Surrogate-model predictions

Compound, Symmetry, Case, Functional, Remark, Result
tungstenite (WS2), P63/mmc, "nearest-neighbor pair of an extra, interstitial H atom and a Ti atom occupying a W site", ML-estimated HSE06, -, "binding energy, neutral complex from neutral partners 1.79 eV"
cubic Y2O3, Ia-3, Hf on Y's site next to Na on Y's site, estimated HSE06, -, "binding energy, neutral complex from neutral partners 4.7 eV"
monoclinic ZrO2, P21/c, Ta on Zr's site next to Zn on Zr's site, ML-predicted HSE06, -, E_B (neutral) 3.78 eV
"zircon, ZrSiO4", -, S substituting O and migrating via a O vacancy with charge 0, ML-predicted HSE06, -, kinetic barrier to long-range diffusion 4.04 eV
MgO, Fm-3m, "interstitial N atom carrying total charge -3, rock-salt", estimated r2SCAN, -, migration energy 2.2 eV
m-HfO2, -, Zr_Hf-Co_i pair, ML-HSE06, -, charge-conserving binding energy for Zr_Hf(-1) + Co_i(-1) → Zr_Hf–Co_i(-2) 0.15 eV
TiO2, I41/amd, "calcium migration by the vacancy mechanism, anatase, on Ti's site, paired with a vacancy of Ti, charge -6", estimated HSE06, -, rate-limiting migration barrier 2.15 eV
β-Ga2O3, C2/m, Mo in place of one Ga atom paired with a Cu interstitial, ML-predicted HSE06, -, binding energy (positive if they attract) (between neutral defects) 0.29 eV
sphalerite (ZnS), -, substitutional W on the Zn sublattice beside Sc on the Zn site, ML-predicted HSE06, shallow levels aren't counted, +1/0 level relative to the VBM 2.61 eV
β-Si3N4, -, complex of the Ge-on-Si substitution and La at a site normally held by Si at nearest-neighbour separation, estimated HSE06, -, pair binding energy at total charge -4 -1.43 eV
corundum (Al2O3), -, single Ba atom replacing Al and one Y atom in place of a host Al atom side by side, ML-HSE06, -, pair binding energy (Ba_Al(0) + Y_Al(0) → Ba_Al–Y_Al(0)) 0.41 eV
diamond cubic Si, Fd-3m, first-neighbour pair formed by Sn on the Si sublattice and substitutional Au on the Si site, surrogate HSE06, -, binding energy with the Fermi level at the valence band's top 0.29 eV
zinc-blende InP, -, W on the In sublattice with Si occupying one P site as its nearest neighbour, estimated HSE06, shallow levels aren't counted, CBM-referenced depth of ε(+1/0) 0.34 eV
hexagonal La2O3, P-3m1, Ge on La's site next to interstitial Ni, surrogate HSE06, -, binding energy associated with Ge_La(+1) + Ni_i(+2) → Ge_La–Ni_i(+3) 0.55 eV
4H-SiC, -, substitutional S on the Si sublattice diffusing with a Si vacancy in charge state 0, surrogate r2SCAN, -, diffusion barrier 5.18 eV
α-quartz SiO2, -, S-on-O substitution as a nearest neighbour of one Br atom in place of a host O atom, ML-predicted HSE06, -, binding energy (positive if they attract) (between neutral defects) 0.46 eV
"SiGe, ordered as zinc blende (the real alloy is random)", -, 1NN complex of a single P atom replacing Si with one Al atom in place of a host Si atom, estimated HSE06, -, binding energy with the Fermi level at the valence band's top 0.31 eV
wurtzite AlN, -, nearest-neighbour pair of interstitial Li and a single Mo atom replacing Al, estimated HSE06, -, binding energy (positive if they attract) (Mo_Al(-1) + Li_i(-1) → Mo_Al–Li_i(-2)) 1.9 eV
rutile SnO2, -, one C atom in place of a host O atom with Ba substituting for Sn as its nearest neighbour, ML-predicted HSE06, -, binding energy when E_F lies at the valence band's top 3.27 eV
hexagonal GaN, -, vacancy of Ga next to interstitial Li, ML-estimated HSE06, -, binding energy associated with v_Ga(-2) + Li_i(+1) → v_Ga–Li_i(-1) 2.62 eV
bixbyite In2O3, -, Na_In-Mn_i complex, estimated HSE06, shallow levels aren't counted, depth of the +1/0 level below the CBM 0.29 eV
zinc-blende CdTe, -, La on Cd's site next to Se on Te's site, surrogate HSE06, -, binding energy (positive if they attract) (Fermi level at the valence band's top) 0.19 eV
zinc-blende GaAs, F-43m, single Cu interstitial next to Sc at a site normally held by Ga, estimated HSE06, -, binding energy when E_F lies at mid-gap 0.19 eV
cubic BN, -, Ca_B substitution next to a P_B substitution, surrogate HSE06, shallow levels aren't counted, +1/-1 thermodynamic level (from VBM) 4.88 eV